Surrogate-model predictions

Formula, Space group, System, Method, Remark, Result
zinc-blende InP, -, vacant In site beside B at an In site, estimated HSE06, shallow levels aren't counted, charge transition level (0/-1) below the conduction band minimum 0.77 eV
hexagonal GaN, -, As substituting for Ga next to interstitial N, ML-estimated HSE06, -, binding energy (positive if they attract) (As_Ga(0) + N_i(-1) → As_Ga–N_i(-1)) 1.55 eV
silicon, -, interstitial Be next to interstitial C, ML-estimated HSE06, -, energy gain upon Be_i(0) + C_i(0) → Be_i–C_i(0) 2.11 eV
α-Al2O3, -, Ge on Al's site next to interstitial Na, ML-predicted HSE06, -, complex binding energy for total charge -2 1.99 eV
wurtzite ZnO, -, "Si on the Zn site paired with a Zn vacancy, q = -2", ML-HSE06, -, energy barrier for diffusion (excluding formation) 1.8 eV
zinc-blende AlAs, F-43m, Ca on Al's site next to Na on Al's site, ML-HSE06, shallow levels aren't counted, (0/-1) level measured from the valence band maximum 0.39 eV
zinc-blende SiGe, -, "single Li interstitial with the Ge monovacancy as its nearest neighbour, an ordered alloy", surrogate HSE06, shallow levels aren't counted, 0/-1 level relative to the VBM 0.35 eV
SiC, F-43m, "Mg hopping via vacancies, 3C, on C's site, paired with a vacancy of C, charge -2", surrogate HSE06, -, diffusion barrier 4.97 eV
rutile SnO2, -, Ge_Sn-P_O complex, estimated HSE06, shallow levels aren't counted, +1/0 thermodynamic level (from VBM) 2.1 eV
GaSb, F-43m, "Mn_i in the 0 charge state, zinc-blende", estimated r2SCAN, -, hopping barrier for long-range diffusion 0.36 eV
wurtzite AlN, -, Y_Al-Mn_i complex, ML-HSE06, -, "energy lowering upon pairing, Y_Al(0) + Mn_i(+3) → Y_Al–Mn_i(+3) 0.32 eV"
α-quartz SiO2, -, Re on Si's site next to a vacancy of Si, ML-estimated HSE06, -, binding energy (positive if they attract) (between neutral defects) 4.31 eV
bixbyite Sc2O3, -, Cl_O–V_O complex in charge state +3, ML-r2SCAN, -, activation energy for migration 1.8 eV
bixbyite In2O3, -, interstitial Li next to interstitial O, ML-predicted HSE06, -, stabilization energy of the pair in Li_i(+1) + O_i(-2) → Li_i–O_i(-1) 1.27 eV
GeO2, P42/mnm, "C_O–V_O complex, q = 0, rutile", surrogate r2SCAN, -, energy barrier for diffusion (excluding formation) 2.63 eV
β-Ga2O3, -, B_Ga-Zn_Ga complex, ML-predicted HSE06, -, association energy for B_Ga(+1) + Zn_Ga(+1) → B_Ga–Zn_Ga(+2) 0.23 eV
litharge-type SnO, -, Zn on Sn's site next to interstitial H, surrogate HSE06, shallow levels aren't counted, transition level above valence band (0/-1) 0.16 eV
Cu2O, Pn-3m, "Hf migration by the interstitial mechanism, cuprite, charge +4", surrogate r2SCAN, -, migration barrier 1.01 eV
cubic Y2O3, Ia-3, F_O-Li_i complex, ML-estimated HSE06, -, binding energy for all-neutral constituents 0.9 eV
h-BN, -, Be on B's site next to Na on B's site, ML-estimated HSE06, shallow levels aren't counted, ε(-2/-3) measured down from the conduction band edge 1.38 eV
monoclinic HfO2, -, Sc on Hf's site next to interstitial Be, surrogate HSE06, shallow levels aren't counted, ε(+1/-1) − E_V 4.66 eV
HfSiO4, I41/amd, Ti on the Si site paired with a Fe_i interstitial, ML-HSE06, -, binding energy (positive if they attract) (Ti_Si(0) + Fe_i(+2) → Ti_Si–Fe_i(+2)) 0.43 eV
cubic diamond (C), -, first-neighbour pair formed by an interstitial Na atom and substitutional Sc on the C site, ML-estimated HSE06, -, energy released by the reaction Sc_C(-1) + Na_i(+1) → Sc_C–Na_i(0) 1.9 eV
zinc-blende CdTe, -, O_Te-H_i pair, ML-HSE06, -, pair binding energy (O_Te(0) + H_i(+1) → O_Te–H_i(+1)) 0.86 eV